| crystal | symmetry | method | result |
|---|---|---|---|
| Hf15SiO32 | Im-3m | ML-G₀W₀@HSE06 with spin-orbit coupling | predicted band gap Eg 5.39 eV |
| Nd4O4Se3 | Amm2 | ML-DFT-r2SCAN | static εr 21.6 |
| Al4N7 | P2_1/c | ML-HSE06 with spin–orbit coupling | CBM effective mass 1.83 m₀ |
| Fr2VCl5 | P4/mmm | ML-r2SCAN+U+rVV10 | CBM effective mass 22.4 m₀ |